Estimated by a model fitted to DFT

- cubic MgAg(100) on rhombohedral As(0001): ML-predicted r2SCAN+rVV10 work of interfacial separation 0.9 J/m2
- hexagonal Ni3N(0001) on β-ZrMo2O8(20-1): ML-predicted r2SCAN+rVV10 (remark: this method failed a lab check: work of separation) work of interfacial separation 1.58 J/m2
- columbite MgNb2O6(100) on hexagonal WSe2(0001): ML-predicted r2SCAN+rVV10 work of interfacial separation 0.4 J/m2
- P4/nmm BaHBr(001) on Pbcm PbO(100): ML-predicted r2SCAN+rVV10 work of interfacial separation 0.19 J/m2
- tetragonal Hf3Te2(001) on orthorhombic Ca2Si(001): ML-predicted r2SCAN+rVV10 (remark: this method failed a lab check: work of separation) work of interfacial separation 0.71 J/m2
- fcc Au(100) on TiSi2(010) [Cmcm]: ML-predicted r2SCAN+rVV10 work of interfacial separation 2.85 J/m2
- cubic ScPt3(111) on orthorhombic CrB(010): ML-predicted r2SCAN+rVV10 work of interfacial separation 4.18 J/m2
- R-3 In6WO12(12-3-1) on P42/mnm NiF2(110): ML-predicted r2SCAN+rVV10 work of interfacial separation 1.08 J/m2
- antifluorite Ir2P(110) on rhombohedral KHoS2(10-14): ML-predicted r2SCAN+rVV10 (remark: this method failed a lab check: work of separation) work of interfacial separation 1.4 J/m2
- Cmc21 Cs2S3(110) on Pnnm RuP2(010): ML-predicted r2SCAN+rVV10 work of interfacial separation 0.52 J/m2
- MoSi2-type TaNi2(112) on tetragonal ZnGeP2(110): ML-predicted r2SCAN+rVV10 (remark: this method failed a lab check: work of separation) work of interfacial separation 3.2 J/m2
- Im-3m Na(110) on F-43m GaP(100): ML-predicted r2SCAN+rVV10 (remark: this method failed a lab check: work of separation) work of interfacial separation 1.47 J/m2